Surrogate-model predictions

{"formula": "bixbyite Sc2O3", "case": "C_Sc-V_Sc pair [-2]", "xc": "ML-HSE06", "energy barrier for diffusion (excluding formation) [eV]": 2.41}
{"formula": "tetragonal SrTiO3", "sg": "I4/mcm", "case": "complex of N at a site normally held by O and interstitial N at nearest-neighbour separation", "xc": "ML-predicted HSE06", "binding energy (positive if they attract) (between neutral defects) [eV]": 1.02}
{"formula": "cubic BAs", "sg": "F-43m", "case": "complex of a Mo atom occupying a B site and Si on the B site", "xc": "ML-HSE06", "binding energy (positive if they attract) (Mo_B(+2) + Si_B(+1) → Mo_B–Si_B(+3)) [eV]": -0.76}
{"formula": "HfZrO4", "sg": "Pc", "case": "C in place of one O atom paired with a Cu_Zr substitution, an ordered alloy", "xc": "ML-HSE06", "binding energy (positive if they attract) (between neutral defects) [eV]": 6.86}
{"formula": "ZrO2", "sg": "P42/nmc", "case": "interstitial Ag atom in the 0 charge state, tetragonal", "xc": "ML-HSE06", "diffusion barrier [eV]": 1.25}
{"formula": "diamond cubic Si", "case": "Ga atom occupying a Si site paired with a Ti_Si substitution", "xc": "ML-estimated HSE06", "binding energy (positive if they attract) (Fermi level at the valence band's top) [eV]": 0.42}
{"formula": "diamond", "case": "nearest-neighbor pair of interstitial cobalt and tin in place of one carbon atom", "xc": "ML-estimated HSE06", "binding energy (positive if they attract) (Sn_C(0) + Co_i(-1) → Sn_C–Co_i(-1)) [eV]": 1.23}
{"formula": "4H-SiC", "sg": "P63mc", "case": "Bi substituting for Si paired with a Mn atom at an interstitial site", "xc": "estimated HSE06", "remark": "shallow levels aren't counted", "position of the +2/+1 level above the VBM [eV]": 1.48}
{"formula": "hexagonal La2O3", "case": "vacancy-assisted Cl on O sites (with V_O) in charge state -1", "xc": "surrogate HSE06", "energy barrier for diffusion (excluding formation) [eV]": 2.82}
{"formula": "zinc-blende InP", "sg": "F-43m", "case": "Ag_In substitution next to an In vacancy", "xc": "ML-predicted HSE06", "complex binding energy for total charge -3 [eV]": -0.07}
{"formula": "HfO2", "sg": "Pca21", "case": "Si occupying one Hf site immediately neighbouring the Cu-on-Hf substitution", "xc": "ML-HSE06", "remark": "shallow levels aren't counted", "0/-1 level, VBM-referenced [eV]": 1.1}
{"formula": "germanium", "case": "Cl on Ge's site next to Pd on Ge's site", "xc": "surrogate HSE06", "charge-conserving binding energy for Cl_Ge(+1) + Pd_Ge(-1) → Cl_Ge–Pd_Ge(0) [eV]": 1.8}
{"formula": "α-quartz SiO2", "case": "nearest-neighbour pair of one Se atom in place of a host O atom and Hf occupying one Si site", "xc": "ML-predicted HSE06", "remark": "shallow levels aren't counted", "+1/0 thermodynamic level (from VBM) [eV]": 2.19}
{"formula": "wurtzite AlN", "sg": "P63mc", "case": "Zr_Al substitution beside Cl in place of one N atom", "xc": "estimated HSE06", "binding energy (attraction positive) for Cl_N(0) + Zr_Al(-1) → Cl_N–Zr_Al(-1) [eV]": 1.28}
{"formula": "GeO2", "case": "-2 state of interstitially diffusing Te, α-quartz", "xc": "ML-predicted r2SCAN", "migration enthalpy [eV]": 0.67}
{"formula": "GaAs", "sg": "F-43m", "case": "Ni interstitial in the +2 charge state, zinc-blende", "xc": "ML-predicted r2SCAN", "migration energy [eV]": 0.62}